Surrogate-model predictions

At the estimated r2SCAN+rVV10 level, P63/mmc Hf(0001) on P6/mmm NdGa2(10-12) shows a work of interfacial separation of 2.84 J m⁻².
According to estimated r2SCAN+rVV10, hexagonal Cd(0001) on top of tetragonal Nb5Ge3(101) has a work of interfacial separation of 2.18 J m⁻².